Estimated by a model fitted to DFT

## film of P21/c Ba2TiO4(10-1) on F-43m CuCl(110)
ML-estimated r2SCAN+rVV10 results
work of separation: 0.74 J/m²

## film of I4/mmm Y2BiO2(101) on Pca21 ZrO2(100)
ML-estimated r2SCAN+rVV10 results
remark: this method failed a lab check: work of separation
work of separation: 1.79 J/m²

## Pm-3m YbHg(100) on Fd-3m MgIn2S4(100)
ML-estimated r2SCAN+rVV10 results
remark: this method failed a lab check: work of separation
work of separation: 2.59 J/m²

## film of Pm-3m LaPb3(100) on P4/nmm LaOF(101)
ML-estimated r2SCAN+rVV10 results
remark: this method failed a lab check: work of separation
work of separation: 0.77 J/m²